Machine-learning estimates, not calculations

With surrogate HSE06, we obtain for a defect pair of a tellurium dopant on a silicon site and a tellurium dopant on a silicon site in zinc-blende carborundum a binding energy of the complex for (Te(Si)-Te(Si))^+2 formed from Te(Si)^+2 + Te(Si)^+2 + 2 e⁻ (positive means attraction) of -0.93 eV.
With estimated HSE06, we obtain for a defect pair of an indium dopant on a hafnium site and a beryllium interstitial defect in baddeleyite-type hafnium(IV) oxide a binding energy of the complex for Fermi level at the host's own trapped hole's level (positive means attraction) of 0.13 eV.
Calculations on a defect pair of a gallium-on-antimony antisite and a tin dopant on a gallium site in zinc-blende gallium(III) antimonide with estimated HSE06 yield a binding energy of the complex for (Ga(Sb)-Sn(Ga))^-1 formed from Ga(Sb)^-2 + Sn(Ga)^+1 (positive means attraction) of 0.86 eV.
Calculations on a defect pair of a phosphorus dopant on a silicon site and an iron interstitial defect in zircon-type ZrSiO4 with ML-estimated HSE06 yield a binding energy of the complex for E_F = E_v + E_g/2 (positive means attraction) of -0.29 eV.
With ML-HSE06, we obtain for a defect pair of a germanium dopant on a gallium site and a sodium dopant on a gallium site in alpha-gallium mononitride a binding energy of the complex for (Ge(Ga)-Na(Ga))^0 formed from Ge(Ga)^+1 + Na(Ga)^-1 (positive means attraction) of 0.7 eV.
With ML-predicted HSE06, we obtain for Ga on As's site next to interstitial F in zinc-blende GaAs [F-43m] a binding energy of the complex for (Ga(As)-F(i))^-3 formed from Ga(As)^-2 + F(i)^-1 (positive means attraction) of -0.44 eV.
Calculations on a defect pair of a carbon dopant on a sulfur site and a lithium interstitial defect in 2H-moly disulfide [P63/mmc] with ML-HSE06 yield a binding energy of the complex for neutral defects (positive means attraction) of 1.63 eV.
Calculations on Te on O's site next to Y on Al's site in alpha-Al2O3 [R-3c] with surrogate HSE06 yield a binding energy of the complex for p-type limit, E_F = E_v (positive means attraction) of 0.76 eV.
With estimated HSE06, we obtain for a defect pair of an yttrium dopant on a silicon site and a copper interstitial defect in sinoite (disilicon dinitride oxide) a binding energy of the complex for (Y(Si)-Cu(i))^+1 formed from Y(Si)^0 + Cu(i)^+1 (positive means attraction) of 1.52 eV.
Calculations on a defect pair of substitutional aluminum and substitutional zinc in c-elemental silicon with ML-predicted HSE06 yield a binding energy of the complex for neutral defects (positive means attraction) of 1.17 eV.
With ML-predicted HSE06, we obtain for a defect pair of a silver dopant on a gallium site and a beryllium dopant on a gallium site in β-gallium sesquioxide a binding energy of the complex for neutral defects (positive means attraction) of 0.73 eV.
Calculations on a defect pair of a gallium dopant on a nitrogen site and a lithium interstitial defect in 2H-aluminium nitride with ML-predicted HSE06 yield a binding energy of the complex for (Ga(N)-Li(i))^+1 formed from Ga(N)^0 + Li(i)^+1 (positive means attraction) of 0.53 eV.